Estimates from a network trained on simulations for real and hypothetical materials (not simulated directly)

When a (101) slab of RuSiO₄ in No. 10 is calculated with ML-r2SCAN, the γ_surf is 1.33 J/m^2.

When a film of PdTe on β-Ga₂O₃(010) is calculated with ML-r²SCAN with HSE06 band edges (remark: this method failed a lab check), the electron Schottky barrier is 1.24 eV.

When Y₆Rh₂NiTe₃ in No. 12 is calculated with ML-r²SCAN+rVV10, the ωp is 2.38 eV.

When Al₀.₇Ga₀.₂₃Y₀.₀₇O₁.₅ glass is calculated with an ML model of a learned potential, the mass per unit volume is 3.47 g/cm³.

We ran ML-r2SCAN on a film of Nb₃Ga on β-Ga₂O₃(010) and found that its specific interfacial energy is 0.76 J/m^2.

When the Ta₂Se/1L-MoSSe (Se side down) junction is calculated with ML-r²SCAN+rVV10, the unrelaxed work of adhesion is 0.34 J/m^2.

We ran ML-r²SCAN+rVV10 with HSE06 band edges on Sᵢ in Be₁₂B₃P₃S₄O₈ in No. 31 (at the defect's most favorable μ limit) (remark: further charges may be stable) and found that its formation energy ΔEf with the Fermi level at the center of the bandgap is 5.11 eV.

When the InAlAs (In fraction 0.5625)–In₀.₈₇₅Ga₀.₁₂₅As₀.₅P₀.₅ heterointerface (substrate: GaSb(001)) is calculated with ML-HSE06 with spin–orbit coupling (remark: this method failed a lab check), the VBO (first layer − the second layer) is -0.03 eV.